Wherever a method is named below, the value is a machine-learned estimate of what it would give, not a calculation or measurement. Some random noise has been added.

For reference, the estimated r2SCAN separation energy per unit area (after relaxation, impurity kept on the side that minimizes the energy) for the interface between In(101) and tungsten carbide-type TaN(10-10) containing 7.1 atoms/nm² of Zr (remark: not checked against measurements) is 2.5 J/m².
Q: What is the estimated r2SCAN work of separation after relaxation for the Bi(0001)/HfSi2(111) (C49 structure) interface after the addition of F at an areal density of 14.0 nm^-2 (remark: not checked against measurements)? A: about 0.25 J/m².
The value we adopt for the estimated r2SCAN+rVV10 relaxed work of separation (impurity left on the energetically preferred surface) of a film of Ag(001) on Ti-ended Ti5Si3(0001) (Mn5Si3 structure) with 5.2 atoms of Cl per square nanometre at the interface (remark: this method has passed no lab check, and failed one on pairs that react) is 0.8 J/m².
For reference, the estimated r2SCAN separation energy per unit area (after relaxation, impurity kept on the side that minimizes the energy) for Ag(111) on β-YF3-type YF3(001) with Si impurities at 9.2e14 cm⁻² where the two meet (remark: not checked against measurements) is 0.6 J/m².
For reference, the estimated r2SCAN+rVV10 work of separation after relaxation for the Hf(0001)/CoSi(001) (FeSi structure) interface with 3.1e14 atoms/cm² of N (remark: this method has passed no lab check, and failed one on pairs that react) is 4.14 J/m2.
Our estimated r2SCAN estimate of the relaxed separation work for the Rh(111)/TiSi(110) (FeB structure) boundary decorated with 8.1 atoms/nm² of B (remark: not checked against measurements) is 3.45 J/m².
Modelling the Mo(110)/β-YF3-type YF3(010) junction incorporating 10.8 Ti atoms per square nanometre (remark: not checked against measurements) with estimated r2SCAN, one finds that the work of adhesion (energy per area to part the interface into relaxed surfaces, leaving the impurity where the energy is lower) is 0.9 J/m².
For the relaxed work of separation (cost per unit area of detaching the film, with the impurity on the more favourable face) for an overlayer of Ir(111) on GaN(10-10) (wurtzite structure) with B at an areal density of 3.0 nm^-2 at the buried interface (remark: not checked against measurements), the estimated r2SCAN value is about 2.4 J/m2.
In estimated r2SCAN, the relaxed film-substrate work of separation associated with the Bi(0001)/WO3(-101) (monoclinic tungsten trioxide structure) interface after the addition of C at a coverage of 1.00 ML (remark: not checked against measurements) is 0.0 J/m².
For the work of separation (relaxed separated slabs minus the joined interface, per unit area, with the impurity on its preferred side) of a film of Mo(110) on Fe2P-type Pd2Si(10-11) with 4.7e14 H atoms per square centimetre at the interface (remark: not checked against measurements), estimated r2SCAN yields about 2.4 J/m2.
In the estimated r2SCAN+rVV10 description of the TiAl(101)/Pd-ended PdCoO2(0001) (delafossite structure) boundary decorated with O impurities at 2.9e14 cm⁻² (remark: this method has passed no lab check, and failed one on pairs that react), the work of separation is 5.0 J/m².
For the interfacial work of separation for the Pt(111)/B-type pentoxide-type Nb2O5(111) interface with an amount of O equivalent to 2/3 ML (remark: not checked against measurements), the estimated r2SCAN value is 0.0 J/m2.
Result for Ti(0001) on orthorhombic perovskite-type LaScO3(010) with H at 0.62 monolayer coverage where the two meet (remark: this method failed a lab check: a work of adhesion's change between two substrates), estimated r2SCAN+rVV10 level, relaxed interfacial work of separation: 2.16 J/m2.
In this work, the relaxed work of adhesion for Co(0001) bonded to WSi2(001) (molybdenum disilicide structure) with 8.1e14 atoms/cm² of F in between (remark: this method has passed no lab check, and failed one on pairs that react) at the estimated r2SCAN+rVV10 level is 1.6 J/m2.
Result for the Fe(110)/Pt-ended PtCoO2(0001) (delafossite structure) junction incorporating an amount of F equivalent to 1/4 ML (remark: this method has passed no lab check, and failed one on pairs that react), estimated r2SCAN+rVV10 level, film-substrate work of separation (including relaxation, with the impurity remaining on the surface where it is more stable): about 3.5 J/m².
For an overlayer of Ag(001) on In2O3(0001) (corundum structure) with 10.8 O atoms per square nanometre at the buried interface (remark: this method failed a lab check: a work of adhesion's change between two substrates), the estimated r2SCAN+rVV10 relaxed separation work is 1.2 J/m².
